Surrogate-model predictions

- potassium(110) [Im-3m] grown on holmium(10-11) [P63/mmc]: ML-estimated r²SCAN+rVV10 work of separation 0.69 J/m^2
- HfIr3(111) [Pm-3m] grown on Hf3Al3C5(0001) [P63/mmc]: ML-estimated r²SCAN+rVV10 work of separation 4.37 J/m^2